Neural-network predictions for possibly hypothetical materials (not first-principles results)

| compound | space group | theory | longitudinal acoustic velocity [km/s] |
|---|---|---|---|
| hexagonal KSmO2 | #194 | ML-r²SCAN | 5.21 |
| tetragonal MgPd2Au | #123 | ML-r²SCAN | 4.21 |
| rhombohedral CuMg | #166 | ML-r²SCAN | 5.14 |
| tetragonal LaAlTlF7 | #139 | ML-r²SCAN+rVV10 | 4.21 |
| trigonal HfZr3N2 | #164 | ML-r²SCAN | 5.73 |
| tetragonal Y6MgZn | #139 | ML-r²SCAN | 4.30 |
| cubic Co12Pt17 | #217 | ML-r²SCAN | 4.43 |
| monoclinic SrHfSi2O7 | #5 | ML-r²SCAN | 6.82 |
| Zr3CRu4 | P4/mmm | ML-r²SCAN | 6.17 |
| orthorhombic SmAsS | #62 | ML-r²SCAN | 4.96 |
| Al9VNi2C3N6 | P63/mmc | ML-r²SCAN | 9.72 |
| tetragonal CaLa2MgS4 | #139 | ML-r²SCAN | 5.58 |
| triclinic K4Fe2S5 | #2 | ML-r²SCAN+rVV10 | 3.90 |
| tetragonal V2Ge3 | #139 | ML-r²SCAN | 6.00 |
| triclinic Mg3Ti3Nb6H4C6O32 | #2 | ML-r²SCAN | 6.56 |
| monoclinic Y(CN2)F | #11 | ML-r²SCAN | 6.51 |
| tetragonal Y7Hf4Ge8 | #127 | ML-r²SCAN | 4.89 |
| monoclinic Pt4AuInP | #5 | ML-r²SCAN | 3.86 |
| tetragonal Y2NiAg3Zn4 | #115 | ML-r²SCAN | 3.81 |
| SrYInSi2 | P2 | ML-r²SCAN | 4.82 |
| CuInAs4S8 | R3m | ML-r²SCAN | 4.55 |
| monoclinic LaAl(PO4)2 | #5 | ML-r²SCAN+U | 5.55 |
| ZrVSi2O7 | C2 | ML-r²SCAN+U | 8.12 |
| Nb2Li4Zn3 | C2/m | ML-r²SCAN | 4.80 |
| Zr2Al11 | Pm-3 | ML-r²SCAN | 6.71 |
| tetragonal ScCo4Ga3 | #123 | ML-r²SCAN | 5.70 |
| orthorhombic Sr4Ga2Pd3Rh | #71 | ML-r²SCAN | 3.53 |
| MnAl3 | P63/mmc | ML-r²SCAN | 7.00 |
| trigonal CdSn3As2 | #156 | ML-r²SCAN+rVV10 | 3.53 |
| tetragonal ZrCoRu2B | #123 | ML-r²SCAN | 6.64 |
| orthorhombic TiCoRhIr | #47 | ML-r²SCAN | 5.61 |
| triclinic Gd7Sc2Ga14Br3N42O | #2 | ML-r²SCAN | 5.69 |